Crystal  Space group  Case  Functional  Remark  Acceptor ionization energy (-/0) [eV]
PbFCl-type neodymium oxychloride  -  N at the O position (N_O)  ML-HSE  further charges may be stable; 4f levels left out  2.19
C6H12O2N2  P-1  H on C's site  ML-DD-RSH-CAM  further charges may be stable  4.21
Ba₂Si₅N₈  Pmn2₁, No. 31  C at the N position (C_N)  ML-HSE  further charges may be stable  1.42
ZnMg₃CsAs₃  Pmm2, No. 25  As vacancy (V_As)  ML-r2SCAN with HSE06 band edges  further charges may be stable  1.52
In₂Sr₃P₄  Pnnm, No. 58  Mg at the In position (Mg_In)  ML-HSE  further charges may be stable  0.02
majindeite (Mo₃Mg₂O₈)  -  N at the O position (N_O)  ML-HSE  further charges may be stable  1.16
Al₂Cu₂Se₃S  C2, No. 5  N at the S position (N_S)  ML-HSE  further charges may be stable  0.38
Al₄C₂SeS  P3m1, No. 156  H at an interstitial site (Hᵢ)  ML-r2SCAN+rVV10 with HSE06 band edges  further charges may be stable  1.83